Surrogate-model predictions

## bulk 2H-WSe2 (P63/mmc), diffusion of interstitial Br, -1 charge state
ML-predicted r²SCAN results
migration barrier: 1.26 eV

## Cu2O (Pn-3m), vacancy of Cu next to interstitial C
ML-estimated HSE06 results
binding energy (positive if they attract) (between neutral defects): 3.1 eV

## rutile SnO2 (P42/mnm), O-site S next to O-site Te
ML-predicted HSE06 results
binding energy (positive if they attract) (Fermi level at the conduction band's bottom): 0.47 eV

## β-Si3N4, Si-site Ti next to Na in an interstitial position
ML-HSE06 results
remark: shallow levels aren't counted
transition level above valence band (0/-1): 4.58 eV

## monoclinic ZrO2 (P21/c), La on Zr's site next to P on O's site
ML-predicted HSE06 results
binding energy (positive if they attract) (La_Zr(-1) + P_O(+5) → La_Zr–P_O(+4)): 1.46 eV

## HfZrO4 (Pc), Hf-site Li next to O-site Se, an ordered alloy
ML-predicted HSE06 results
binding energy (positive if they attract) (Li_Hf(-3) + Se_O(+2) → Li_Hf–Se_O(-1)): 2.74 eV

## zinc-blende ZnTe (F-43m), Hf–vacancy pair moving on the Zn sublattice, -2 charge state
ML-predicted r²SCAN results
migration barrier: 1.61 eV

## CaF2 (Fm-3m), F-site Te next to Li in an interstitial position
ML-HSE06 results
binding energy (positive if they attract) (Fermi level at the conduction band's bottom): 0.39 eV

## tungstenite (WS2) (P63/mmc), W-site Li next to S-site Se
ML-HSE06 results
binding energy (positive if they attract) (Fermi level at the valence band's top): 0.37 eV

## wurtzite AlN (P63mc), Sc on Al's site next to interstitial Ni
ML-predicted HSE06 results
binding energy (positive if they attract) (Fermi level at mid-gap): 0.33 eV

## HfSiO4 (I41/amd), Si-site Be next to O-site I
surrogate HSE06 results
remark: shallow levels aren't counted
transition level above valence band (+3/+2): 0.86 eV

## alpha-Al2O3 (R-3c), O-site N next to Al-site Nb
surrogate HSE06 results
binding energy (positive if they attract) (N_O(-1) + Nb_Al(+2) → N_O–Nb_Al(+1)): 2.11 eV

## cubic Sc2O3 (Ia-3), Mg on Sc's site next to Ti on Sc's site
ML-HSE06 results
binding energy (positive if they attract) (Fermi level at mid-gap): 0.35 eV

## rock-salt MgO, Mg-site La next to Fe in an interstitial position
ML-estimated HSE06 results
binding energy (positive if they attract) (Fermi level at the valence band's top): -1.4 eV

## zircon (ZrSiO4), Si-site Al next to Zr-site Mg
ML-predicted HSE06 results
binding energy (positive if they attract) (Fermi level at mid-gap): -0.69 eV

## zinc-blende InP (F-43m), Cd on In's site next to interstitial Ni
estimated HSE06 results
binding energy (positive if they attract) (Cd_In(-1) + Ni_i(+2) → Cd_In–Ni_i(+1)): 0.87 eV

## wurtzite ZnO (P63mc), Zn-site Be next to Mn in an interstitial position
ML-predicted HSE06 results
remark: shallow levels aren't counted
transition level above valence band (+1/0): 2.35 eV

## 2H-MoS2 (P63/mmc), Sc on Mo's site next to interstitial Ni
ML-HSE06 results
binding energy (positive if they attract) (Sc_Mo(-2) + Ni_i(+1) → Sc_Mo–Ni_i(-1)): 1.27 eV

## diamond-cubic Ge (Fd-3m), Co in an interstitial position next to Li in an interstitial position
surrogate HSE06 results
binding energy (positive if they attract) (Co_i(+1) + Li_i(+1) → Co_i–Li_i(+2)): -0.18 eV

## wurtzite GaN (P63mc), Zr on Ga's site next to interstitial Ga
ML-HSE06 results
binding energy (positive if they attract) (Fermi level at the valence band's top): -0.98 eV

## α-quartz GeO2 (P3121), diffusion of interstitial B, +1 charge state
ML-predicted HSE06 results
migration barrier: 1.84 eV

## alpha-quartz SiO2 (P3221), Si-site Mg next to Si-site Na
ML-HSE06 results
remark: shallow levels aren't counted
transition level above valence band (0/-1): 2.11 eV

## 3C-SiC, C-site Ca next to Si-site Sr
estimated HSE06 results
binding energy (positive if they attract) (between neutral defects): 3.85 eV

## diamond (C), O substitutional next to a C interstitial
ML-predicted HSE06 results
binding energy (positive if they attract) (O_C(-1) + C_i(0) → O_C–C_i(-1)): 5.74 eV